A fitted model's guesses for materials that may not exist:

We ran ML-r2SCAN meta-GGA on the SrCa3Lu8O16(30-2) surface (Pm, monoclinic) and found that its surface energy is 1.23 J/m2.
When the Mg2ScNbN4(001) surface (P2/m, monoclinic) is calculated with ML-r2SCAN meta-GGA, the surface energy is 1.45 J/m2.
When the (31-1) surface of AcCu8V7O16 (C2/m) is calculated with ML-r2SCAN meta-GGA, the surface energy is 1.00 J/m2.
We ran ML-r2SCAN meta-GGA on the FeAl2B2(013) surface (Amm2, orthorhombic) and found that its surface energy is 1.66 J/m2.
When the (101) surface of MgAs4 (P41212) is calculated with ML-r²SCAN+rVV10, the surface energy is 0.78 J/m2.
We ran ML-r²SCAN+rVV10 on the Cd2OS(001) surface (I-42d, tetragonal) and found that its surface energy is 0.88 J/m2.
We ran ML-r²SCAN+rVV10 on the Be4Zn2CdGeTe9(010) surface (Cm, monoclinic) and found that its surface energy is 0.49 J/m2.
We ran ML-r2SCAN meta-GGA on the (10-10) surface of NaBaAs (P63/mmc) and found that its surface energy is 0.52 J/m2.